A fitted model's guesses

compound	space group	case	theory	remark	result
Ta2HfC2	Fddd	(011) face	ML-DFT-PBEsol	-	E_vac − E_F 3.63 eV
Ag6CaP2	P4/mmm	-	ML-DFT (r2SCAN)	-	unscreened plasma frequency 4.75 eV
Si0.62Mg0.32Y0.06Ox glass	-	-	ML-hybrid DFT (HSE06)	a learned potential made the glass	estimated electronic band gap taking tail states into account 5.58 eV
K4ZnO3	P-1	N on O's site	ML-r²SCAN with HSE06 band edges	further charges may be stable	(0/1−) acceptor level above the valence band 2.69 eV
SnMgP2O7	P-1	(001) face	ML-DFT (r2SCAN)	-	E_vac − E_VBM 6.38 eV
Tl3Al on amorphous ZrO2 with 4.5 O/nm² between them	-	-	ML-DFT (r2SCAN)	a learned potential made the glass	unrelaxed work of adhesion 2.87 J m⁻²
W3ZrLi2O12	R-3m	-	ML-DFT (r2SCAN)	-	effective mass of electrons 1.33 m0
Co4MnVGe2	I41/amd	-	ML-DFT (r2SCAN)	-	estimated electronic band gap 0.00 eV